| Crystal | Symmetry | Method | E_f [eV atom⁻¹] |
|---|---|---|---|
| Ga2In10Zn3Y10 | #164 | ML-DFT (r2SCAN) | -0.6 |
| In3Ga2Zn2 | #12 | ML-DFT (r2SCAN) | 0.1 |
| La5Si2Sb | P3m1 | ML-DFT (r2SCAN) | -0.8 |
| Ni2MnSe6I6 | #15 | ML-r²SCAN+D4 | -0.3 |
| Mg2La7 | #12 | ML-DFT (r2SCAN) | 0.0 |
| InMg2Se2S | #1 | ML-DFT (r2SCAN) | -1.2 |
| Bi7Hg5Ga2Cd2Li5 | #38 | ML-r²SCAN+rVV10 | -0.2 |
| In10Nb9S5O18 | #155 | ML-r²SCAN+rVV10 | -1.9 |
| Fe2BeAs2 | P21/m | ML-DFT-PBEsol | -0.2 |
| Ge2TiSe6 | #164 | ML-r²SCAN+rVV10 | -0.5 |
| Cu4Mg8La | #139 | ML-DFT (r2SCAN) | -0.1 |
| RuAg5Cu5MnSc8 | #12 | ML-DFT (r2SCAN) | -0.2 |
| Zn3AgMg6 | #11 | ML-DFT (r2SCAN) | -0.1 |
| SnAlMgS4 | #74 | ML-DFT (r2SCAN) | -1.0 |
| InLiTe6S4 | #111 | ML-r²SCAN+rVV10 | -0.2 |
| Mg2Pd21P6 | Fm-3m | ML-DFT (r2SCAN) | -0.6 |